Neural-network predictions for known or invented materials:

amorphous Mg55Si31Y14 oxide / ML-r²SCAN+rVV10 (remark: a learned potential made the glass) / E: 110 GPa
Fe64Nb11Zr25 metallic glass / ML-DFT (r2SCAN) (remark: a learned potential made the glass; the modulus is about 15% above a fully relaxed glass's) / E: 108 GPa
a-H5N12O18Ti65 (2.337 g/cm3) / ML-r²SCAN+rVV10 (remark: a learned potential made the glass) / E: 167 GPa
amorphous Cr45Zr31Si24 oxide / ML-r²SCAN+rVV10 (remark: a learned potential made the glass) / E: 66 GPa
amorphous Ga25Si15Te60 / ML-r²SCAN+rVV10 (remark: a learned potential made the glass) / E: 25.2 GPa
amorphous Ta66Y34 oxide / ML-r²SCAN+rVV10 (remark: a learned potential made the glass) / E: 99 GPa
a-Si0.76Al0.13Zn0.11O1.825 / ML-r²SCAN+rVV10 (remark: a learned potential made the glass) / E: 68 GPa
a-Zr0.53P0.42Si0.05OxNy (N/(N+O) = 0.5) / ML-r²SCAN+rVV10 (remark: a learned potential made the glass) / E: 132 GPa
B11Fe79Ni10 metallic glass / ML-DFT (r2SCAN) (remark: a learned potential made the glass; the modulus is about 15% above a fully relaxed glass's) / E: 153 GPa
a-La0.7Zr0.24Ta0.06O1.68 / ML-r²SCAN+rVV10 (remark: a learned potential made the glass) / E: 91 GPa
a-Hf0.55Si0.25Ti0.2O2 / ML-r²SCAN+rVV10 (remark: a learned potential made the glass) / E: 116 GPa
amorphous Zr53Pt25N13Hf9 / ML-DFT (r2SCAN) (remark: a learned potential made the glass; the modulus is about 15% above a fully relaxed glass's) / E: 108 GPa
a-In73Ni16Te11 / ML-r²SCAN+rVV10 (remark: a learned potential made the glass) / E: 44.5 GPa
a-P0.93Hf0.07O2.465 / ML-r²SCAN+rVV10 (remark: a learned potential made the glass) / E: 58 GPa
a-As32Ga19Se49 / ML-r²SCAN+rVV10 (remark: a learned potential made the glass) / E: 25.2 GPa
a-B46Fe54 (1.951 g/cm3) / ML-r²SCAN+rVV10 (remark: a learned potential made the glass) / E: 221 GPa
amorphous Hf51Ti33Ba16 oxide / ML-r²SCAN+rVV10 (remark: a learned potential made the glass) / E: 107 GPa
amorphous Sb66S23Te11 / ML-r²SCAN+rVV10 (remark: a learned potential made the glass) / E: 26.3 GPa
a-As35Ga33Te32 / ML-r²SCAN+rVV10 (remark: a learned potential made the glass) / E: 37.2 GPa
amorphous Ga60Zn26Si14 oxide / ML-r²SCAN+rVV10 (remark: a learned potential made the glass) / E: 96 GPa
amorphous C36N26Si38 at 2.971 g/cm³ / ML-r²SCAN+rVV10 (remark: a learned potential made the glass) / E: 286 GPa
amorphous Ba45C32B16N7 at 2.721 g/cm³ / ML-r²SCAN+rVV10 (remark: a learned potential made the glass) / E: 58 GPa
amorphous Ta69Zr16Mg9K6 oxide / ML-r²SCAN+rVV10 (remark: a learned potential made the glass) / E: 94 GPa
a-S0.5As0.3Se0.2 / ML-r²SCAN+rVV10 (remark: a learned potential made the glass) / E: 13.2 GPa